At the ML-r2SCAN+rVV10 level, the YPd3(100)/Ba2PbO4(001) interface shows an interface dipole of 2.0 eV.

At the ML-DFT (r2SCAN) level, Sr3In2O5Te [P4/mmm] shows an elastic constant (C12) of 87 GPa.

At the ML-r2SCAN+rVV10 level, AlScB4 [C2, no. 5] shows a states at Fermi level of 0.16 per eV per atom.

At the ML-DFT (r2SCAN) level, Pt4PdZn6Mn3La2 [I4/mmm, no. 139] shows an interband ε2 (0.5 eV) of 89.

According to ML-DFT (r2SCAN), Pt3ZrMg2 [P4/mmm, no. 123] has a Poisson ratio of 0.33.

According to ML-DFT (r2SCAN), NbSr3As3O [P-3m1, no. 164] has an electron mass (along c) of 1.3 m_e.

At the ML-DFT (r2SCAN) level, Mn2Li3S4 [C2/m, no. 12] shows a resistivity times mean free path along best axis of 32 ×10⁻¹⁶ Ω m².

At the ML-DFT (r2SCAN) level, Cr2Sn [Fd-3m, no. 227] shows a reflectance (450 nm) of 50 %.

At the ML-DFT (r2SCAN) level, YCO2F [Cmcm, no. 63] shows an elastic constant (C11) of 193 GPa.

At the ML-r2SCAN+rVV10 with HSE06 band edges level, Sn_In in InCdAsS [R3m, no. 160] (in the growth that favours it most) (remark: further charges may be stable) shows a formation energy with Fermi level at valence band top (charge -1) of 2.3 eV.

According to ML-DFT (r2SCAN), Sn2Ba4F [I4/mmm, no. 139] has a lowest plasma frequency of 1.2 eV.

According to ML-DFT (r2SCAN), Cu4Pd2Co2TiZr2 [Pm, no. 6] has a mean sound speed of 2.9 km/s.